## BiBr3 (space group R-3c)
ML-HSE results
estimated bandgap energy: 2.97 eV

## Cd2HgSe3 (space group Cc)
an ML model of an optimally tuned hybrid with spin-orbit coupling results
estimated bandgap energy: 1.05 eV

## CsTbCoS3 (space group Cmcm)
ML-HSE results
remark: 4f levels left out
estimated bandgap energy: 2.52 eV

## InS3Y4 (space group Pm-3m)
ML-HSE results
estimated bandgap energy: 0.00 eV

## CdNa2Se4Sn (space group I-4)
ML-HSE results
estimated bandgap energy: 2.31 eV

## NiO36Pt17 (space group P-1)
ML-HSE06+D3 results
estimated bandgap energy: 0.91 eV

## BaAgP3S9 (space group P1)
ML-HSE results
estimated bandgap energy: 3.03 eV

## Li6CaBr8 (space group Fm-3m)
ML-HSE results
estimated bandgap energy: 6.16 eV

## BaC8N8Pt2Rb2 (space group P4/mmm)
ML-HSE results
estimated bandgap energy: 2.86 eV

## Li8O6Pb (space group R-3)
ML-HSE results
estimated bandgap energy: 4.04 eV

## NaLa3SiS3 (space group I4132)
ML-HSE results
estimated bandgap energy: 0.24 eV

## F6NaNb (space group P-31c)
ML-G0W0 with spin-orbit coupling results
estimated bandgap energy: 10.45 eV

## La2O21S6 (space group P-1)
ML-HSE results
estimated bandgap energy: 7.07 eV

## YNbO2(WO3)2 (space group Cmce)
ML-HSE results
estimated bandgap energy: 1.22 eV

## C7H9N (space group Fdd2)
ML-HSE results
estimated bandgap energy: 4.93 eV

## As5O14Sb5Sr10 (space group C2/m)
ML-HSE results
estimated bandgap energy: 0.87 eV

## C36H34Br4O4 (space group P-1)
ML-HSE results
estimated bandgap energy: 3.08 eV

## Ba12CaCd3Te16 (space group I-43m)
ML-HSEsol results
estimated bandgap energy: 2.31 eV

## Ba8Br3GeSe4 (space group P2/m)
ML-HSE results
estimated bandgap energy: 0.00 eV

## Ba2NiIrO6 (space group Fm-3m)
ML-HSE results
estimated bandgap energy: 1.92 eV

## Pu2ScAsO6 (space group R3)
ML-HSE results
estimated bandgap energy: 2.36 eV

## NaCuO2 (space group Fd-3m)
ML-HSE results
estimated bandgap energy: 1.92 eV

## PoSe6Sn2 (space group P-31m)
ML-HSE results
estimated bandgap energy: 1.00 eV

## B2CaO6Th (space group Pmn2_1)
ML-HSE results
estimated bandgap energy: 6.59 eV